# Output of a DFT surrogate for possibly hypothetical materials (not simulated directly)

non-crystalline Al17.4Hf9.8Zr9.1O63.8 by ML-r2SCAN+rVV10 (remark: a learned potential made the glass) => formation energy per atom (E_form) -3.48 eV per atom
KSbO3/Ba0.5Sr0.5Hf0.75Ti0.25O3 on GdScO3(001) by an ML model of a dielectric-dependent hybrid + spin-orbit coupling (remark: this method failed a lab check) => conduction band discontinuity ΔEc (positive if higher in Ba0.5Sr0.5Hf0.75Ti0.25O3) 3.51 eV
V6Cu6NiRh4(001) (I4/mmm, tetragonal) by ML-DFT (r2SCAN) => Ead of S using r²SCAN -1.95 eV
Ac2Zn2Te (C2, monoclinic) by ML-r2SCAN+rVV10 => bulk modulus B0 52 GPa
non-crystalline In32.3Sn5.1Zn2O60.6 by ML-r2SCAN+rVV10 (remark: a learned potential made the glass) => elastic modulus 111 GPa
TiMoIr6 (P-6m2, hexagonal) by ML-DFT (r2SCAN) => plasma energy 4.83 eV
crystalline WC/a-SiO2 stack by ML-DFT (r2SCAN) (remark: a learned potential made the glass; this method failed a lab check) => effective gate work function φm,eff 4.24 eV
La6Mg5Bi (P-43m, cubic) by ML-DFT (r2SCAN) => plasma energy 2.08 eV
ScInS3 (Cmc21), (110) surface, from the bulk band edges by ML-r2SCAN+rVV10 => ionization potential (IP) 6.29 eV
fcc Cu, dilute solid solution of silicon by ML-DFT (r2SCAN) => solution energy relative to the elemental solute -0.22 eV
GaN with an a-P0.7Zr0.3O1.65 overlayer by ML-r2SCAN with hybrid band edges (remark: a learned potential made the glass; this method failed a lab check) => conduction band discontinuity (P0.7Zr0.3O1.65 relative to GaN) 3.54 eV
Sn2Tc (P42/mmc), (210) surface by ML-r2SCAN+rVV10 => surface energy σ 1.23 J/m2